Neural-network predictions for materials that may not exist:

tetragonal La4Er3 (space group #139) by ML-r2SCAN -> transverse sound speed 1.70 km/s
orthorhombic TaIn9Ag3Sn3Rh4Au2 (space group #51) by ML-r2SCAN -> transverse sound speed 1.95 km/s
cubic Sc2MoCo (space group #225) by ML-r2SCAN -> transverse sound speed 2.67 km/s
NaHf3N4 (space group Cmmm) by ML-r2SCAN -> transverse sound speed 3.92 km/s
orthorhombic ordered Zr1.5Ti1.5Ag (space group #25) by ML-r2SCAN -> transverse sound speed 2.57 km/s
monoclinic CuMnTe4 (space group #10) by ML-r2SCAN+rVV10 -> transverse sound speed 1.60 km/s
rhombohedral Ni2ScSbO6 (space group #146) by ML-r2SCAN+U -> transverse sound speed 3.98 km/s
SrPd2Ag3 (space group P6/mmm) by ML-r2SCAN -> transverse sound speed 2.08 km/s
Y2Al6Ni2Ge2Ir3 (space group P3m1) by ML-r2SCAN -> transverse sound speed 2.96 km/s
tetragonal SmPd4Sn2 (space group #140) by ML-r2SCAN -> transverse sound speed 1.70 km/s
orthorhombic NdVO3 (space group #65) by ML-r2SCAN+U -> transverse sound speed 3.73 km/s
cubic LaAgAuSn (space group #216) by ML-r2SCAN -> transverse sound speed 1.28 km/s